Properties predicted by machine learning for possibly hypothetical materials:

With ML-r2SCAN, we obtain for tetragonal KN₂Se₂ [I4/mmm] (remark: probably metallic, and in good metals electrons carry most of the heat) an amorphous limit of the lattice thermal conductivity of 0.41 W/(m K).

Calculations on tetragonal Ba₂GdO₃F [P4/nmm] with ML-r2SCAN yield an energy of the next conduction band above the lowest one of 0.2 eV.

Calculations on Mg2As2S6 [C2/m] with ML-r2SCAN+rVV10 and r2SCAN yield an intensity of the strongest IR band of 495 km/mol.

Calculations on Sc3Ag2 [P4/mbm] with ML-r2SCAN yield a C66 of 29 GPa.